Surrogate-model predictions (not first-principles results):

Q: What does ML-r²SCAN give for Hf₈Ru₂N₃O (P422)?
A: The shear modulus is 108 GPa.

Task: estimate the ML-r²SCAN+rVV10 result for the GeSe(100) [Pnma]/Na₂Te(111) [Fm3̄m] interface (remark: this method failed a lab check).
Answer: work of separation 0.3 J/m²

Task: estimate the ML-r²SCAN result for amorphous Ti78Bi22 oxide (remark: a learned potential made the glass).
Answer: static dielectric constant 33

Q: What does ML-r²SCAN+rVV10 give for the Ti₅Si₃(101̄0) [P6₃/mcm]/AlP(110) [F4̄3m] interface (remark: this method failed a lab check)?
A: The work of separation is 2.8 J/m².

Q: What does ML-r²SCAN+D4 give for the (0001) surface of YNiTiS5 (P3)?
A: The surface energy is 0.2 J/m².

Q: What does ML-r²SCAN give for Sr2PdZn16 (R3m)?
A: The bulk modulus is 76 GPa.

Q: What does ML-r²SCAN give for amorphous Be₅₇Fe₃B₃₀P₁₀ (remark: a learned potential made the glass)?
A: The density is 3.7 g/cm³.

Q: What does ML-r²SCAN+rVV10 give for Cd₇In₂₂Ge₇SbP₃₅ (P4₂/mmc)?
A: The mean lattice thermal conductivity with one isotope of each element at 300 K by the Boltzmann equation in r2SCAN is 10 W/(m K).

Q: What does ML-HSE06 + spin-orbit coupling give for the Al₀.₄₃₇₅Ga₀.₅₆₂₅As₀.₇₅P₀.₂₅/AlP₀.₁₂₅As₀.₈₇₅ heterojunction on Si(001) (remark: this method failed a lab check)?
A: The electron barrier from the first layer into the second is -0.2 eV.

Task: estimate the ML-r²SCAN+rVV10 result for amorphous Hf49Ti26Ta13Si12 oxide (remark: a learned potential made the glass).
Answer: Young's modulus 121 GPa

Task: estimate the ML-r²SCAN+rVV10 result for the Ba(110)/Ta₂O₅(111) interface (remark: this method failed a lab check).
Answer: work of separation 1.7 J/m²

Task: estimate the ML-r²SCAN result for amorphous Ga₀.₅₂La₀.₄₂Ti₀.₀₆O₁.₀₇₅N₀.₃₀₃ (remark: a learned potential made the glass).
Answer: predicted gap with tail states 2.8 eV